Surrogate-model predictions

Compound & Theory & Remark & Work of separation [J m⁻²] \\
\hline
trigonal Sc$_2$C(0001)/cubic CoSi$_2$(111) & ML-predicted r2SCAN+rVV10 & - & 3.4 \\
bct In(110)/hexagonal Ti(10-11) & ML-predicted r2SCAN+rVV10 & - & 2.7 \\
P6/mmm BaAg5(10-10) on Fm-3m MgO(100) & ML-predicted r2SCAN+rVV10 & this method failed a lab check: work of separation & 0.6 \\
orthorhombic V$_3$B$_4$(001)/cubic SnTe(100) & ML-predicted r2SCAN+rVV10 & this method failed a lab check: work of separation & 2.5 \\